Provenance: each value below was estimated by a machine-learned model emulating the named method, and none was calculated or measured. Some random noise has been added.

The table lists the surrogate r2SCAN segregation energy (minimum dopant energy over interface sites minus its energy within the semiconductor) for the S interstitial sitting between the amorphous Ga0.9Al0.1O1.5 film and the Si(001) surface (remark: an idealized interface; a learned potential made the glass) as -2.1 eV.
Turning to the interface between CuPd(110) and X1 oxyorthosilicate-type La2SiO5(-101) containing 12.4 atoms of H per square nanometre (remark: not checked against measurements), the surrogate r2SCAN separation energy per unit area (after relaxation, impurity kept on the side that minimizes the energy) amounts to about 0.7 J/m2.
Next is an interface between Hf (hcp) and Si(001) containing interstitial Zr (remark: an idealized interface), where surrogate r2SCAN puts the segregation energy at -1.2 eV.
We report the surrogate HSE06 neutral-pair binding energy (positive when the pair is more stable than its separate neutral parts) for a complex of the Ni_Si substitutional defect and As on a host lattice site at nearest-neighbour separation in Si (Fd-3m) as about 1.7 eV.
In surrogate HSE06, the neutral-pair binding energy (positive when the pair is more stable than its separate neutral parts) associated with SiGe with N at a site normally held by Ge sitting right next to the Na_Si substitutional defect is about 3.4 eV.
The short answer is that the surrogate HSE06 pairing energy (isolated neutral defects minus neutral pair, positive if bound) for an interstitial Cu atom immediately neighbouring the Pd interstitial in silicon is 0.5 eV.
Estimated interfacial work of separation for an overlayer of Pd(001) on cubic perovskite-type SrMoO3(110) with 3/4 ML of Al at the buried interface (remark: this method has passed no lab check, and failed one on pairs that react) (surrogate r2SCAN+rVV10): 2.6 J/m2.
The interface segregation energy (referenced to the dopant inside the semiconductor, negative if the best interface site attracts it) obtained with surrogate r2SCAN for the Co_i defect at the interface between Ta3Sn (relaxed from COD 4123983) and Si(111) (remark: an idealized interface) is -2.2 eV.
Q: What is the surrogate HSE06 neutral-pair binding energy (positive when the pair is more stable than its separate neutral parts) for one Ni atom in an interstitial position as a nearest neighbour of a single F atom replacing Se in zinc-blende ZnSe? A: 1.3 eV.
Going by surrogate HSE06, the defect-defect binding energy for the 1NN complex of Mo at an interstitial site with one C atom in an interstitial position in Ga2O3 (remark: all defects neutral) should be 3.3 eV.
